compound  theory  remark  conduction band offset (β-Al0.75In0.25GaO3 relative to β-Al0.5Ga1.5O3) [eV]
β-(AlxGa1−x)2O3 (x = 0.25)/β-AlxIn1−xGaO3 (x = 0.75) heterostructure, strained to β-Al1.25Ga0.75O3 (−201)  an ML model of a dielectric-dependent hybrid with spin–orbit coupling  this method failed a lab check  0.1